Output of a DFT surrogate for materials that may not exist (not simulated directly)

## SrZn(BO₃)F [P6̄]
ML-r²SCAN results
highest longitudinal piezoelectric constant e: 0.34 C/m2